Neither calculated nor measured, every value below is a machine-learned model's estimate of what the named method would find. Some random noise has been added.

System: the Hf interstitial at the Si$_3$Ge(001) face beneath a layer of yttrium zirconate (remark: an idealized interface; a learned potential made the glass); functional: estimated r2SCAN; segregation energy per atom (most stable interface position minus a position inside the semiconductor): -3.2 eV.
For the rhodium(111)/lithium oxide (111) (antifluorite structure) stack with 8.6 atoms/nm² of S between the layers (remark: this method failed a lab check: a work of adhesion's change between two substrates), estimated r²SCAN+rVV10 gives the relaxed interfacial work of separation as 0.48 J/m².
The estimated r2SCAN data give the best-site segregation energy for the Sn_Si substitutional defect sitting between the HfGe film and the silicon(001) surface (remark: an idealized interface) as about -0.63 eV.
The estimated r2SCAN functional places the relaxed work of adhesion for the lead(001)/TaN-terminated tantalum nitride (11$\bar{2}$1) (ε-TaN structure) boundary decorated with 6.7 C atoms per square nanometre (remark: not checked against measurements) at 1.1 J/m².
Next is the complex formed by a calcium atom occupying a silicon lattice site and boron at an interstitial site (Ca_Si–B_i) in zinc-blende SiGe (F-43m, an ordered alloy), where estimated HSE06 puts the pair binding energy (neutral pair from neutral constituents, positive = bound) at 3.5 eV.
The entry for the Ni_i defect at the plane of contact between antimony (arsenic type) and silicon(001) (remark: an idealized interface) records the estimated r2SCAN segregation energy per dopant atom as -0.4 eV.
In estimated r²SCAN+rVV10, the work of separation after relaxation associated with a layer of bismuth(0001) on a substrate of vanadium carbide (001) (rock salt structure) with 9.7 S atoms per square nanometre sandwiched between them (remark: this method has passed no lab check, and failed one on pairs that react) is 0.5 J/m².
The interfacial segregation energy (energy at the preferred interface site, taking the semiconductor interior as zero) for an extra Ag atom between lattice sites at the buried interface of silica-covered silicon(001) (remark: an idealized interface; a learned potential made the glass), according to estimated r2SCAN, is about -0.87 eV.
The estimated r²SCAN+rVV10 number for the work of separation after relaxation of osmium(0001)/tantalum nitride (10$\bar{1}$1) (ε-TaN structure) with 10.8 atoms of S per square nanometre between film and substrate (remark: this method has passed no lab check, and failed one on pairs that react) is about 2.3 J/m².
With exchange and correlation described by estimated r2SCAN, the relaxed separation work (lower of the values for leaving the impurity on the film or on the substrate) for the antimony(0001)/lanthanum oxyorthosilicate (100) (X1 oxyorthosilicate structure) interface after the addition of 1.33 ML of C (remark: not checked against measurements) is 0.1 J/m².
Question: For In occupying one Si site at the plane of contact between WNi$_4$ (relaxed from COD 1523560) and silicon(001) (remark: an idealized interface), what is the segregation energy (minimum dopant energy over interface sites minus its energy within the semiconductor) in estimated r2SCAN? Answer: about -1.3 eV.
In estimated HSE06, the binding energy (positive if they attract) (between neutral defects) associated with the complex formed by B on the Si site and the Nb interstitial in zinc blende SiC is 3.4 eV.
